| Crystal | Space group | Method | Mean tensile surface stress (τ11 + τ22)/2 [N/m] |
|---|---|---|---|
| (111)-oriented Ti3Mn2Ir surface | P4/mmm | ML-r2SCAN | 1.57 |